Rough figures, taken from calculations and perturbed at random.

Evaluating the E_bind (neutral pair from neutral constituents, positive = bound) for Li on Zn's site next to interstitial Li in wurtzite ZnO (P63mc) (remark: a level of Li_Zn(0) may be missing; Li_Zn probably holds its hole too weakly here) with approximate HSE06 gives 2.77 eV.
For interstitial H next to interstitial H in monoclinic ZrO2 (P21/c), approximate PBE0 gives the E_bind ((H_{i}-H_{i})[2-] formed from H_{i}[1-] + H_{i}[1-], positive = bound) as -0.24 eV.
Q: What is the approximate r²SCAN+rVV10 ideal work of separation for Fm-3m LaSe(100) on Pnma Ni3B(010)? A: about 2.76 J/m2.
System: Zr migration by the interstitial mechanism in GaSb (F-43m, zinc-blende, charge +1, unpaired electrons: 3) (remark: If the spin changes on the way, to 1 unpaired electrons, the barrier in r2SCAN could be as low as 1.47 eV); functional: approximate HSE06; energy barrier for three-dimensional migration: about 1.67 eV.
When vacancy-mediated Al diffusion on the Y sublattice in bixbyite Y2O3 (Ia-3, q = -3) is treated with approximate r²SCAN, the energy at the top of the highest solute-atom jump is about 1.8 eV.
With the approximate HSE06 functional, the E_bind (neutral pair from neutral constituents, positive = bound) for Mg on Hf's site next to Zr on Hf's site in monoclinic HfO2 (P21/c) works out to about -0.03 eV.
For Sb replacing Si in atomic layer 2 of the interface between amorphous Ti0.50(Si,Ge)0.50 and Si0.5Ge0.5 (site 1, coordinated to 2 Ge and 2 Si, wide sample 7), the n-SBH change at the approximate r²SCAN (VASP, relaxed) level of theory is about 0.0 eV.
Here the metastable (6+/5+) CTL below the CBM for the H_{i}-C_{O} complex in HfZrO4 (Pc, an ordered alloy) is given by approximate HSE06 as about 4.27 eV.
In this work, the unrelaxed W_sep for monolayer InSe on Ru(10-11) (remark: the sheet didn't stay whole) at the approximate r²SCAN+rVV10 level is 3.8 J/m2.
Density functional theory with approximate r²SCAN puts the energy of the interstitial configuration in the interior of silicon, measured from the primary interface site for N replacing Ge or Si at the interface between Si0.5Ge0.5 and the Si(001) substrate (1.69×10¹⁴ per cm²) (remark: another sort of site lies lower; the alloy is an ordered stand-in) at about -0.1 eV.
Within approximate HSE06 (VASP, unrelaxed, k points: 2), the segregation energy ΔE_seg vs. bulk for the P-on-Si defect in atomic layer 2 (site 1, next to 4 Si atoms) of the Si/amorphous Co0.50Si0.50 junction, sample 2 comes to -1.24 eV.
In this work, the interfacial segregation energy (Si bulk reference) for C in place of Ge or Si at the interface of Ge on Si(110) (1.59×10¹⁴ per cm²) at the approximate r²SCAN level is about -0.09 eV.
In the approximate HSE06 + spin-orbit coupling description of the ZnSe0.8125S0.1875/zinc selenide interface, pseudomorphic on GaAs(001), the valence band offset Ev(first layer) − Ev(second layer) is about 0.00 eV.
